ML-HSE06 predicts that O6SnTa2 [Cm] has an estimated bandgap energy of 3.37 eV.

ML-r2SCAN gives Mo with V in solid solution (650 K) a GB segregation free energy of -0.02 eV.

ML-r2SCAN with hybrid band edges predicts that an amorphous ZnO/Ge stack (remark: a learned potential made the glass; this method failed a lab check) has a conduction band offset (CBO, ZnO relative to Ge) of 0.04 eV.

ML-r2SCAN predicts that AsOTiV [P63mc] has a B0 of 139 GPa.